ML-DFT (r2SCAN) gives As2 Ga3 Ir1 O16 S2 (No. 2) a hole polaron binding energy of 376 meV.
ML-DFT (r2SCAN) gives CaAg2SiS4 (I-42m) a hole polaron binding energy of 47 meV.
ML-DFT (r2SCAN) predicts that Ag1 In2 Li1 O4 (No. 8) has a hole polaron binding energy of 218 meV.
ML-r2SCAN+rVV10 and r2SCAN gives CsTbSe2 (R-3m) a hole polaron binding energy of 51 meV.
ML-DFT (r2SCAN) gives C1 Ga2 N4 Zn1 (No. 121) a hole polaron binding energy of 124 meV.
ML-r2SCAN+rVV10 and r2SCAN predicts that Ti2Cr4GaSb2 (P21/c) has a hole polaron binding energy of 19.1 meV.
ML-r2SCAN+rVV10 and r2SCAN predicts that TlC12P2H8Cl (No. 5) has a hole polaron binding energy of 63 meV.
ML-DFT (r2SCAN) gives A-type Tb2O3 a hole polaron binding energy of 209 meV.
ML-DFT (r2SCAN) gives P1 Sc1 (No. 198) a hole polaron binding energy of 19.2 meV.
ML-DFT (r2SCAN) predicts that Nb4SnAs7Ir5 (I-4) has a hole polaron binding energy of 6.8 meV.
ML-DFT (r2SCAN) gives Co1 Na2 Rb2 Rh2 S5 (No. 69) a hole polaron binding energy of 52 meV.
ML-DFT (r2SCAN) gives Al1 S6 Y3 (No. 36) a hole polaron binding energy of 81 meV.
ML-r2SCAN+rVV10 and r2SCAN predicts that Fr1 H1 (No. 225) has a hole polaron binding energy of 173 meV.
ML-DFT (r2SCAN) predicts that Bi1 O3 Tl2 (No. 34) has a hole polaron binding energy of 93 meV.
ML-r2SCAN+rVV10 and r2SCAN gives S3 Sb1 Y1 (No. 11) a hole polaron binding energy of 39 meV.
ML-DFT (r2SCAN) predicts that Mg2 N8 Ti5 (No. 9) has a hole polaron binding energy of 83 meV.